Machine-learning estimates, not calculations

| Crystal | System | Functional | Result |
|---|---|---|---|
| m-HfO2 | pair made of an interstitial vanadium atom and a tin dopant on a hafnium site | ML-DFT-HSE06 | binding energy Eb for Sn_Hf^{0} + vanadium_i^{0} -> (Sn_Hf-vanadium_i)^{0} (energy released on pairing) 0.51 eV |
| diamond-cubic Ge | pair made of an interstitial copper atom and a substitutional oxygen atom | ML-DFT-HSE06 | binding energy Eb for O_Ge^{0} + Cu_i^{+} -> (O_Ge-Cu_i)^{+} (energy released on pairing) 0.88 eV |